Rough figures, taken from calculations and perturbed at random

Compound; Space group; System; Functional; Remark; Result
zinc-blende InP; -; defect pair of the P vacancy and Mg incorporated on the In sublattice; approximate HSE06; -; binding energy of the complex (positive if bound) for E_F at midgap 0.65 eV
monoclinic HfO2; P21/c; La on Hf's site; approximate HSE06; -; (-/0) acceptor level above the valence band 1.12 eV
4H-SiC; P63mc; interstitial C next to interstitial C; approximate HSE06; -; (+/2+) double donor level above the valence band 0.1 eV
α-quartz SiO2; P3221; F on O's site next to Ge on Si's site; approximate HSE06; the host may rearrange around F_O(0); binding energy of the complex (positive if bound) for neutral pair from neutral constituents 1.85 eV